Estimates for ideal, clean interfaces

[surrogate r2SCAN+rVV10] orthorhombic NaMgF3(101)/orthorhombic ZnAs(100) interface: interfacial work of separation = 0.4 J m-2